Values estimated by a neural network (not simulated directly)

At the ML-HSE06 level, Sr₂CoGe₂O₇ (space group Cmc2₁, orthorhombic) shows an estimated energy band gap of 3.50 eV.

According to ML-HSE06, Cr₃TeBr₇ (space group P3m1, trigonal) has an estimated energy band gap of 2.13 eV.

At the ML-G0W0 with spin-orbit coupling level, Ag₂CdSnTe₃S (space group Cm, monoclinic) shows an estimated energy band gap of 0.61 eV.

According to ML-HSE06, Sr2Ta2BeSb4O18 (space group C2/m) has an estimated energy band gap of 4.51 eV.

According to ML-HSE06, Ca₃Ag₄Au₃ (space group R3, rhombohedral) has an estimated energy band gap of 0.00 eV.

At the ML-HSE06 level, C₁₁H₈Br₂ (space group P2₁, monoclinic) shows an estimated energy band gap of 3.85 eV.

At the ML-HSE06 level, Cs₃K₃Sc₂Br₆F₆ (space group P1, triclinic) shows an estimated energy band gap of 5.50 eV.

According to ML-HSE06, TlGeSe₃ (space group P2₁/c, monoclinic) has an estimated energy band gap of 1.95 eV.

At the ML-HSE06 level, La2Br3Cl3 (space group Cm) shows an estimated energy band gap of 5.07 eV.

According to ML-HSE06, Zn₂Sn₃O₈ (space group P4₃32, cubic) has an estimated energy band gap of 3.54 eV.

At the ML-HSE06 level, LaHfN₂ (space group Pmmn, orthorhombic) shows an estimated energy band gap of 0.00 eV.

At the ML-HSE06 level, Mg₃InSi₃As₇ (space group P-42c, tetragonal) shows an estimated energy band gap of 1.52 eV.

According to ML-DD-RSH-CAM with spin-orbit coupling, Ge₂As₂S₇ (space group Pc, monoclinic) has an estimated energy band gap of 3.79 eV.

At the ML-HSE06 level, NaCaIn₂S₄ (space group Imma, orthorhombic) shows an estimated energy band gap of 0.00 eV.

According to ML-DD-RSH-CAM with spin-orbit coupling, CuScS2 (space group P63/mmc) has an estimated energy band gap of 2.36 eV.

According to ML-HSE06, Nb₂CuSi₈P₈ (space group Cmm2, orthorhombic) has an estimated energy band gap of 0.00 eV.

According to ML-HSE06, NaTi2(NbO4)3 (space group R-3c) has an estimated energy band gap of 4.20 eV.

At the ML-evGW0 level, BaBi2O6 (space group P-31m) shows an estimated energy band gap of 3.50 eV.

According to ML-HSE06, LaZnSbS (space group R-3m, rhombohedral) has an estimated energy band gap of 0.38 eV.

According to ML-HSE06, C10H8CoN8O2 (space group P-1) has an estimated energy band gap of 3.36 eV.

At the ML-HSE06+D3 level, Ba2OSe (space group P4/nmm) shows an estimated energy band gap of 2.91 eV.

At the ML-HSE06 level, LiYGe (space group P6₃/mmc, hexagonal) shows an estimated energy band gap of 0.00 eV.

At the ML-HSE06 level, LaY3Ag4Te6S2 (space group Cm) shows an estimated energy band gap of 1.47 eV.

According to ML-HSE06, Al₃F₁₁ (space group I4₁/amd, tetragonal) has an estimated energy band gap of 6.92 eV.

According to ML-HSE06, AgCr₂PaO₈ (space group I-4m2, tetragonal) has an estimated energy band gap of 1.67 eV.

At the ML-HSE06 level, Hf2CoRhSb2 (space group Pm) shows an estimated energy band gap of 1.33 eV.

At the ML-HSE06 level, Cu₂HgGe₄Te₄S₆ (space group C222₁, orthorhombic) shows an estimated energy band gap of 1.34 eV.

According to ML-QSGW, Cu2MgGeTe2S2 (space group C2) has an estimated energy band gap of 1.76 eV.

At the ML-HSE06 level, MnTa₂Se₆ (space group Cmmm, orthorhombic) shows an estimated energy band gap of 0.00 eV.

At the ML-HSEsol level, SrMg₂P₂ (space group R-3m, rhombohedral) shows an estimated energy band gap of 1.98 eV.

At the ML-GW (G0W0@r2SCAN) level, RbMnSb (space group P4/nmm, tetragonal) shows an estimated energy band gap of 1.63 eV.

According to ML-HSE06, Sc₂Nb₆SiSbAs (space group Cmm2, orthorhombic) has an estimated energy band gap of 0.00 eV.